| Formula | Symmetry | Functional | Result |
|---|---|---|---|
| ordered Hf0.5Ti0.5W7 | Cmmm | ML-r2SCAN | plasma energy ħω_p 5.86 eV |
| (0001) UHf2As3 surface | P-3m1 | an ML model of the study of adsorption in HSE06 (starting from r2SCAN's structures) | S adsorption energy (HSE06) -2.88 eV |
| monolayer α-In2Se3 (tetrahedral In down) on Co(0001) | - | ML-r2SCAN+rVV10 | rigid work of separation 2.00 J/m² |
| Pb on InAlP2(001) | - | ML-r2SCAN | interfacial energy γ 0.59 J/m² |
| Ba5SrMo4RhO20 | Amm2 | ML-r2SCAN | ΔHf -2.58 eV per atom |
| Sr2ZnNiO5 | I-43m | ML-r2SCAN | estimated Eg 0.17 eV |
| (001) NiAg surface | P4/nmm | ML-r2SCAN | surface energy per unit area 0.94 J/m² |
| KFrWO2F4 | P-1 | ML-r2SCAN | estimated Eg 4.49 eV |